Estimated by a model fitted to DFT

formula  space group  case  theory  remark  result
zircon-type HfSiO4  -  interstitial manganese (Mn_i) diffusion, q = +2  estimated r2SCAN meta-GGA  -  migration barrier 0.45 eV
baddeleyite-type HfO2  -  V_Hf-Mn_Hf pair  estimated HSE06 hybrid DFT  shallow levels aren't counted  transition level above valence band (-2/-3) 2.18 eV
m-ZrO2  -  F_i-Cd_Zr pair  ML-HSE06 hybrid DFT  -  binding energy (positive if they attract) (Cd_Zr(-2) + F_i(-1) → Cd_Zr–F_i(-3)) -0.06 eV
anatase (TiO2)  -  Zr_Ti-Y_Ti pair  ML-predicted HSE06 hybrid DFT  -  binding energy (positive if they attract) (Y_Ti(-1) + Zr_Ti(0) → Y_Ti–Zr_Ti(-1)) -0.09 eV
BAs  F-43m  Hf migration by the vacancy mechanism, zinc-blende, on B's site, paired with a vacancy of B, charge +1  surrogate r2SCAN meta-GGA  -  migration barrier 4.08 eV
quartz (SiO2)  P3_221  S_O-Hf_Si pair  ML-predicted HSE06 hybrid DFT  -  binding energy (positive if they attract) (Fermi level at mid-gap) 0.08 eV
rutile GeO2  P4_2/mnm  H_i-Be_i pair  ML-HSE06 hybrid DFT  -  binding energy (positive if they attract) (Be_i(+2) + H_i(+1) → Be_i–H_i(+3)) -0.56 eV
ceria (CeO2)  -  Si_O-Ga_Ce pair  surrogate HSE06 hybrid DFT  -  binding energy (positive if they attract) (between neutral defects) 3.66 eV